ML estimates for real and hypothetical materials:

Task: estimate the ML-r2SCAN result for V6NiRh5 (space group Immm).
Answer: predicted VBM–CBM gap 0.00 eV

Task: estimate the ML-r²SCAN+U result for GeAs2O2F2 (space group I41md).
Answer: predicted VBM–CBM gap 3.09 eV

Task: estimate the ML-r2SCAN result for La3Rh2 (space group P4/mbm).
Answer: predicted VBM–CBM gap 0.00 eV

Task: estimate the ML-r²SCAN+rVV10 result for Cr2IrTe6 (space group C2/m).
Answer: predicted VBM–CBM gap 0.00 eV